Task: estimate the ML-DFT (r2SCAN) result for orthorhombic In<sub>3</sub>BiBa<sub>2</sub>O<sub>8</sub> (#49).
Answer: E<sub>ZPE</sub> 50.1 meV atom⁻¹